Machine-learning estimates, not calculations

estimated hybrid DFT (HSE06) gives the Zr_In–Cuᵢ complex in bixbyite In₂O₃ in Ia3̄, no. 206 (remark: shallow levels aren't counted) an ε(+3/+2) − Ev of 1.03 eV.